These calculated values have been blurred a little, so none is exact

4H-SiC, N occupying one C site immediately neighbouring the Cl-on-C substitution / approximate HSE06 (remark: Cl_C–N_C(+4) may not be converged) / ε(+4/+3) − E_V: 0.81 eV
low quartz (SiO2), interstitial H next to interstitial O / approximate HSE06 / +1/0 ionization level above the VBM: 2.4 eV
HfZrO4 [Pc], C occupying one O site in the first coordination shell of W substituting for Hf, an ordered alloy / approximate HSE06 (remark: some electrons of C_O–W_Hf(-4) may be the host's own) / position of the -2/-4 level above the VBM: 5.1 eV
monoclinic HfO2, empty O lattice site and substitutional S on the O site side by side / approximate HSE06 (remark: a level of S_O–v_O may be missing) / +2/+1 charge-state transition energy above the VBM: 4.43 eV
cubic Y2O3 [Ia-3], 1NN complex of one Si atom in place of a host Y atom with one N atom in place of a host O atom / approximate HSE06 / thermodynamic +2/+1 level above the valence band: 1.8 eV
bixbyite In2O3, substitutional Zn on the In site and the Al-on-In substitution on neighbouring sites / approximate HSE06 (remark: the host may rearrange around Al_In–Zn_In(+1)) / energy of the +1/0 transition above the valence band top: 1.05 eV
wurtzite AlN, carbon at a nitrogen site beside carbon in place of one nitrogen atom / approximate HSE06 / energy of the +2/0 transition above the valence band top: 1.6 eV
diamond, 1NN complex of the C_i defect with the B_C substitutional defect / approximate HSE06 / ε(+1/0) − E_V: 1.27 eV